Machine-learning estimates for possibly hypothetical materials (not first-principles results):

We ran ML-r2SCAN+rVV10 on the Cd (0001)/α-silicon nitride-type Si3N4 (0001) interface (remark: this method failed a lab check) and found that its work of separation is 0.9 J m-2.
We ran ML-r2SCAN+rVV10 on Os(0001) on BaO(001) (rock salt structure) (remark: this method failed a lab check) and found that its work of separation is 1.0 J m-2.
We ran ML-r2SCAN+rVV10 on the CoAl (110)/MgO (110) interface (remark: this method failed a lab check) and found that its work of separation is 2.1 J m-2.
We ran ML-r2SCAN+rVV10 on the Cr (110)/KTaO3 (110) interface (remark: this method failed a lab check) and found that its work of separation is 1.9 J m-2.
When Nb(110) on LiNbO3(11−20) (lithium niobate structure) is calculated with ML-r2SCAN+rVV10 (remark: this method failed a lab check), the work of separation is 2.5 J m-2.
We ran ML-r2SCAN+rVV10 on the Ce (001)/Al-ended V2AlC (0001) interface (remark: this method failed a lab check) and found that its work of separation is 2.7 J m-2.
We ran ML-r2SCAN+rVV10 on the Pb (001)/Ta2O5 (100) interface (remark: this method failed a lab check) and found that its work of separation is 0.4 J m-2.
When the Pb (001)/Sr-ended SrHfO3 (101) interface is calculated with ML-r2SCAN+rVV10 (remark: this method failed a lab check), the work of separation is 0.5 J m-2.
When the Na (110)/VB (111) interface is calculated with ML-r2SCAN+rVV10 (remark: this method failed a lab check), the work of separation is 1.4 J m-2.
We ran ML-r2SCAN+rVV10 on the Na (110)/polar orthorhombic hafnia-type ZrO2 (110) interface (remark: this method failed a lab check) and found that its work of separation is 1.0 J m-2.
We ran ML-r2SCAN+rVV10 on the Co (0001)/SrMoO3 (110) interface (remark: this method failed a lab check) and found that its work of separation is 2.1 J m-2.
We ran ML-r2SCAN+rVV10 on the Tl (0001)/B-ended NbB2 (0001) interface (remark: this method failed a lab check) and found that its work of separation is 1.6 J m-2.